Surrogate-model predictions

trigonal BaMg₂Sb₂ (0001) with an orthorhombic Sr₂Ge (010) overlayer / estimated r2SCAN+rVV10 / work of interfacial separation 1.09 J/m^2
Pm-3m ThRh3(100) on P63mc KSnAs(10-10) / estimated r2SCAN+rVV10 (remark: this method failed a lab check: work of separation) / work of interfacial separation 2.92 J/m^2
trigonal Ag₂BaS₂ (0001) with a hexagonal ScB₂ (0001) overlayer / estimated r2SCAN+rVV10 (remark: this method failed a lab check: work of separation) / work of interfacial separation 1.93 J/m^2
Pa-3 PdAs2(110) on I41md NbP(101) / estimated r2SCAN+rVV10 / work of interfacial separation 2.81 J/m^2
N-terminated Ti₃AlN (111) with a Sb (0001) overlayer / estimated r2SCAN+rVV10 (remark: this method has passed no lab check, and failed one on pairs that react) / work of separation (WoS) 0.81 J/m^2
hexagonal CdS (101̄0) with a tetragonal KAgO (110) overlayer / estimated r2SCAN+rVV10 / work of interfacial separation 0.45 J/m^2
Fm-3m Al(111) on R-3c Ba3W2O9(01-12) / estimated r2SCAN+rVV10 (remark: this method failed a lab check: work of separation) / work of interfacial separation 0.71 J/m^2
cubic CuBr (100) with an orthorhombic Co₂Si (100) overlayer / estimated r2SCAN+rVV10 (remark: this method failed a lab check: work of separation) / work of interfacial separation 1.94 J/m^2
hexagonal GaN (0001)B with a cubic ZrO₂ (111) overlayer / estimated r2SCAN+rVV10 / work of interfacial separation 2.54 J/m^2
tetragonal AlInP₂ (100) [zincblende (110)] with a cubic ScAuSn (110) overlayer / estimated r2SCAN+rVV10 / work of interfacial separation 1.52 J/m^2
rhombohedral LiCoO₂ (0001) with a cubic SrHg (111) overlayer / estimated r2SCAN+rVV10 (remark: this method failed a lab check: work of separation) / work of interfacial separation 1.48 J/m^2
cubic GaP (110) with a rhombohedral NaLuS₂ (101̄4) overlayer / estimated r2SCAN+rVV10 / work of interfacial separation 0.66 J/m^2